Approximate values from a learned model for possibly hypothetical materials

ML-HSE predicts that Li vacancy in Li3Y2HC5 in P21 (remark: further charges may be stable) has a (1-/0) charge transition level above the VBM of 0.03 eV.
ML-r2SCAN+rVV10 gives Pnma PtGe(011) on Pmc21 AlGaN2(010) [wurtzite (10-10)], fit 4 (remark: this method failed a lab check) a work of separation of 1.88 J/m^2.